{"compound": "tetragonal Ho₈Sr₈SiGe₇", "space_group": "I4/m", "method": "ML-r2SCAN", "ε_2 at 633 nm": 16}
{"compound": "hexagonal BiNi₂Te", "space_group": "P6̄m2", "method": "ML-r2SCAN", "ε_2 at 633 nm": 15}
{"compound": "tetragonal Zn₄PtHf₅", "space_group": "P4/mmm", "method": "ML-r2SCAN", "ε_2 at 633 nm": 25}
{"compound": "La2AgIn9", "space_group": "P4/mmm", "method": "ML-r2SCAN", "ε_2 at 633 nm": 23}
{"compound": "monoclinic PdNb₆Si", "space_group": "C2", "method": "ML-r2SCAN", "ε_2 at 633 nm": 31}
{"compound": "orthorhombic Au₄Zn₄TmCa₂", "space_group": "Immm", "method": "ML-r2SCAN", "ε_2 at 633 nm": 14}
{"compound": "cubic Ag₂ZnScSr₂", "space_group": "P4̄3m", "method": "ML-r2SCAN", "ε_2 at 633 nm": 10}
{"compound": "orthorhombic MoTi₇", "space_group": "Cmmm", "method": "ML-r2SCAN", "ε_2 at 633 nm": 21}